# Machine-learning estimates for known or invented materials

[ML-r2SCAN] Rh6Ga2MnCaBa5 in P1: DOS(E_F) = 0.458 per eV per atom
[ML-r2SCAN] europium chromium selenide (EuCr2Se2) in P6_3/mcm: DOS(E_F) = 0.358 per eV per atom